Estimated by a model fitted to DFT

[surrogate r2SCAN] Si2N2O (Cmc21), interstitial Zr carrying total charge +4, orthorhombic: migration barrier = 1.53 eV
[surrogate HSE06] LaAlO3 (R-3c), interstitial Ge diffusion, rhombohedral, charge 0: activation energy for migration = 1.05 eV
[ML-estimated r2SCAN] Ge (Fd-3m), hafnium migration by the interstitial mechanism, diamond-cubic, charge +4: migration enthalpy = 1.29 eV
[estimated r2SCAN] Y2O3, Cl interstitial [+1], bixbyite: migration energy = 1.63 eV
[ML-predicted HSE06] ZrO2 (P42/nmc), Sb interstitial, q = +5, tetragonal: rate-limiting migration barrier = 2.91 eV
[ML-r2SCAN] GaP, Y(Ga) diffusing via V(Ga) [-3], zinc-blende: migration barrier = 2.34 eV
[ML-predicted r2SCAN] TiSi2 (Fddd), vacancy-mediated Ca diffusion, C54, on Ti's site, paired with a vacancy of Ti: migration enthalpy = 3.67 eV
[estimated HSE06] SiC (P63mc), W_i, q = +2, 4H: rate-limiting migration barrier = 2.79 eV
[ML-estimated r2SCAN] Mo, Se_Mo–V_Mo pair, bcc: migration barrier = 1.65 eV
[estimated r2SCAN] TiO2, P interstitial carrying total charge -1, rutile: kinetic barrier to long-range diffusion = 1.22 eV
[ML-predicted r2SCAN] ZrSiO4 (I41/amd), migration of interstitial Br, zircon-type, charge -1: diffusion barrier = 0.15 eV
[ML-estimated HSE06] Al2O3, Fe_Al–V_Al complex carrying total charge -2, corundum: diffusion barrier = 2.52 eV
[surrogate r2SCAN] bixbyite In2O3, Sr substituting In and migrating via a In vacancy in the -4 charge state: kinetic barrier to long-range diffusion = 2.29 eV
[ML-predicted r2SCAN] α-quartz SiO2, Zr interstitial, q = +1: migration barrier = 0.69 eV
[estimated r2SCAN] La2O3 (P-3m1), Br migration by the interstitial mechanism, hexagonal, charge +1: hopping barrier for long-range diffusion = 1.07 eV
[estimated r2SCAN] diamond, vacancy-mediated Cd_C (V_C partner), q = +2: migration barrier = 8.42 eV
[ML-predicted HSE06] SrTiO3 (I4/mcm), F_O bound to a nearest-neighbour O vacancy, q = +1, tetragonal: migration barrier = 1.79 eV
[ML-estimated r2SCAN] HfO2, -6 state of Be_Hf bound to a nearest-neighbour Hf vacancy, polar orthorhombic: diffusion barrier = 1.89 eV
[ML-estimated r2SCAN] ZnO (P63mc), migration of interstitial carbon, wurtzite, charge 0: activation energy for migration = 1.48 eV
[ML-r2SCAN] AlAs (F-43m), migration of interstitial Ru, zinc-blende, charge +2: migration barrier = 1.47 eV
[surrogate r2SCAN] CdTe (F-43m), S interstitial, q = 0, zinc-blende: long-range migration barrier = 0.55 eV
[ML-predicted r2SCAN] ZnSe (F-43m), Ge_int in the 0 charge state, zinc-blende: migration energy = 0.64 eV
[ML-r2SCAN] SnO2, H_int(-1), rutile: migration barrier = 0.72 eV
[ML-r2SCAN] orthorhombic NiSi, Zn_Si–V_Si pair: migration energy = 1.72 eV